| crystal | space group | system | method | remark | result |
|---|---|---|---|---|---|
| Cs24MgIn6CO24 | Pna2_1, #33 | - | ML-r²SCAN+rVV10 | - | estimated energy band gap 2.0 eV |
| Sr2ZnMoO6 | Fm-3m, #225 | (221) face, from the bulk band edges | ML-HSE | - | E_vac − E_VBM 6.5 eV |
| Bi3Se4 in bilayer form | - | - | ML-r²SCAN+rVV10 | this method failed a lab check | ideal work of separation 0.31 J/m2 |
| Ba6MgPd2Te3O18 | I4/mmm | - | ML-r²SCAN | - | incompressibility 119 GPa |
| Hf5La | P-62m, #189 | - | ML-r²SCAN | - | estimated energy band gap 0.0 eV |
| BiB2S4F | P3_2, #145 | interstitial S, in the growth that favours it most | ML-r²SCAN with HSE06 band edges | further charges may be stable | energy of defect formation with the Fermi level at the gap centre 1.9 eV |
| HgCd2ZnSe4 | P-42m | neutral Hg vacancy, Hg-rich | ML-r²SCAN | - | E_form 2.3 eV |
| BaAlO(BO3) | Pccn, #56 | (110) face, from the bulk band edges | ML-HSE | - | E_vac − E_VBM 7.6 eV |
| LaIrSiBi | P4/nmm | - | ML-r²SCAN | - | estimated energy band gap 0.0 eV |
| NaBaGaS3 | Pnma, #62 | (001) face | ML-r²SCAN | - | surface energy γ 0.4 J/m2 |
| β-Al0.75In0.25GaO3/β-Al0.5In0.25Ga1.25O3 on β-AlGaO3(001) | - | - | an ML model of a dielectric-dependent hybrid + spin-orbit coupling | this method failed a lab check | valence band lineup (first layer measured from the second layer) -0.1 eV |
| TeI3 | P6_3/mcm, #193 | - | ML-r²SCAN+rVV10 | - | estimated energy band gap 0.0 eV |